Estimates only: a machine-learned model predicted what each named method would give, and no value below is a calculation or measurement. Some random noise has been added.

For Be on Ge's site next to Pt on Si's site in zinc-blende SiGe (F-43m, an ordered alloy), the ML-estimated hybrid DFT (HSE06) pair binding energy (> 0 is attractive) for neutral defects is 0.5 eV.
In the ML-estimated DFT (r2SCAN) description of the interface between Re(0001) and MoC(10-10) (tungsten carbide type) containing 1.1e15 Zr atoms per square centimetre (remark: not checked against measurements), the separation energy per unit area (after relaxation, impurity kept on the side that minimizes the energy) is about 4.5 J/m^2.
This section concerns an interface holding 9.5 atoms/nm² of B between Ba(110) and Sc2O3(110) (bixbyite type) (remark: this method failed a lab check: a work of adhesion's change between two substrates), whose separation energy per unit area (after relaxation, impurity kept on the side that minimizes the energy) in ML-estimated r²SCAN+rVV10 is about 1.0 J/m^2.
With exchange and correlation described by ML-estimated hybrid DFT (HSE06), the binding energy for neutral pair from neutral constituents (> 0 is attractive) for vanadium on B's site next to interstitial Sc in h-BN (P63/mmc) is 3.3 eV.
